Estimates for ideal, clean interfaces

Task: estimate the ML-predicted r2SCAN+rVV10 result for perovskite CaSnO3(001)/Sr2Ta2O7(010).
Answer: ideal work of separation (W_sep) 1.17 J/m2

Task: estimate the ML-predicted r2SCAN+rVV10 result for SnTe(100)/PdS(001).
Answer: ideal work of separation (W_sep) 1.05 J/m2

Q: What does ML-predicted r2SCAN+rVV10 give for TaN(10-11) (P-62m)/TaAs2(20-1)?
A: The ideal work of separation (W_sep) is 2.2 J/m2.

Q: What does ML-predicted r2SCAN+rVV10 give for R-3m NaTmS2(10-14) on Cmc21 Sr2Nb2O7(010)?
A: The ideal work of separation (W_sep) is 0.78 J/m2.

Task: estimate the ML-predicted r2SCAN+rVV10 result for LaCu2(10-11)/AuZn(100).
Answer: ideal work of separation (W_sep) 2.49 J/m2

Task: estimate the ML-predicted r2SCAN+rVV10 result for YP(100)/Mo2GaC(0001).
Answer: ideal work of separation (W_sep) 2.99 J/m2

Q: What does ML-predicted r2SCAN+rVV10 give for PbS(100)/Ba3MgNb2O9(01-11)?
A: The ideal work of separation (W_sep) is 1.31 J/m2.

Q: What does ML-predicted r2SCAN+rVV10 give for YGe3(001)/Ru4Si3(001)?
A: The ideal work of separation (W_sep) is 2.76 J/m2.

Task: estimate the ML-predicted r2SCAN+rVV10 result for Ti2N(110)/IrGe4(0001).
Answer: ideal work of separation (W_sep) 4.13 J/m2

Q: What does ML-predicted r2SCAN+rVV10 give for TaC(100)/Ti3AlN(100)?
A: The ideal work of separation (W_sep) is 2.59 J/m2.

Task: estimate the ML-predicted r2SCAN+rVV10 result for ErMg(110)/Cr5B3(001).
Answer: ideal work of separation (W_sep) 3.77 J/m2

Q: What does ML-predicted r2SCAN+rVV10 give for F-43m CdTe(100) on Fm-3m Mg2Sn(110)?
A: The ideal work of separation (W_sep) is 0.67 J/m2.

Task: estimate the ML-predicted r2SCAN+rVV10 result for NbAs(001)/GeAsSe(001) (remark: this method failed a lab check: work of separation).
Answer: ideal work of separation (W_sep) 2.16 J/m2

Task: estimate the ML-predicted r2SCAN+rVV10 result for Fm-3m TaC(100) on Fm-3m PtIn2(110).
Answer: ideal work of separation (W_sep) 1.52 J/m2

Q: What does ML-predicted r2SCAN+rVV10 give for tetragonal YSi2(101)/bcc W(111)?
A: The ideal work of separation (W_sep) is 4.16 J/m2.

Q: What does ML-predicted r2SCAN+rVV10 give for Gd2O3(110)/Lu2O3(110)?
A: The ideal work of separation (W_sep) is 2.77 J/m2.

Q: What does ML-predicted r2SCAN+rVV10 give for PtIn2(110)/ε-GaSe(0001) (remark: this method failed a lab check: work of separation)?
A: The ideal work of separation (W_sep) is 0.39 J/m2.

Q: What does ML-predicted r2SCAN+rVV10 give for Fm-3m La(100) on P42/mnm TaO2(100)?
A: The ideal work of separation (W_sep) is 1.66 J/m2.

Task: estimate the ML-predicted r2SCAN+rVV10 result for AuZn(110)/Cu2CdSiTe4(001) (remark: this method failed a lab check: work of separation).
Answer: ideal work of separation (W_sep) 0.92 J/m2

Q: What does ML-predicted r2SCAN+rVV10 give for Pb(111)/LaMg3(111)?
A: The ideal work of separation (W_sep) is 1.8 J/m2.

Q: What does ML-predicted r2SCAN+rVV10 give for Ni(001) on ZrSi(210) (FeB structure) (remark: this method has passed no lab check, and failed one on pairs that react)?
A: The separation work is 3.98 J/m2.

Task: estimate the ML-predicted r2SCAN+rVV10 result for ScB2(10-11)/PtIn2(110).
Answer: ideal work of separation (W_sep) 2.23 J/m2

Task: estimate the ML-predicted r2SCAN+rVV10 result for Ta(111)/RbTbSe2(10-14) (remark: this method failed a lab check: work of separation).
Answer: ideal work of separation (W_sep) 1.5 J/m2

Q: What does ML-predicted r2SCAN+rVV10 give for Al(111)/SrBi2O4(100) (remark: this method failed a lab check: work of separation)?
A: The ideal work of separation (W_sep) is 0.53 J/m2.

Task: estimate the ML-predicted r2SCAN+rVV10 result for AgMg(110)/spinel-type MgAl2O4(001) (remark: this method failed a lab check: a work of adhesion's change between two substrates).
Answer: separation work 0.53 J/m2

Task: estimate the ML-predicted r2SCAN+rVV10 result for Ta(110) on MoO2(100) (tugarinovite structure) (remark: this method has passed no lab check, and failed one on pairs that react).
Answer: separation work 3.45 J/m2

Task: estimate the ML-predicted r2SCAN+rVV10 result for Pmmn Cu3Sn(001) on P-3m1 Sm2O2S(0001) (remark: this method failed a lab check: work of separation).
Answer: ideal work of separation (W_sep) 0.6 J/m2

Task: estimate the ML-predicted r2SCAN+rVV10 result for ScSb(100)/CuGaO2(01-12) (remark: this method failed a lab check: work of separation).
Answer: ideal work of separation (W_sep) 0.84 J/m2

Q: What does ML-predicted r2SCAN+rVV10 give for Ag(001)/Ga2O3(11−20) (corundum type) (remark: this method failed a lab check: a work of adhesion's change between two substrates)?
A: The separation work is 1.09 J/m2.

Task: estimate the ML-predicted r2SCAN+rVV10 result for As2Se3(010)/Th3P4(110).
Answer: ideal work of separation (W_sep) 0.78 J/m2

Q: What does ML-predicted r2SCAN+rVV10 give for LaInO3(100)/Li2Se(110)?
A: The ideal work of separation (W_sep) is 1.27 J/m2.

Q: What does ML-predicted r2SCAN+rVV10 give for TiRu(110)/SrSn(001)?
A: The ideal work of separation (W_sep) is 2 J/m2.